A: Cu₁.₈₄Ag₀.₁₆O has an ML-estimated thermal expansion coefficient of 1.4 ×10⁻⁶ K⁻¹.

A: Gd₃Tm₅TeO₁₄ has an ML-estimated formation enthalpy of -3.57 eV/atom.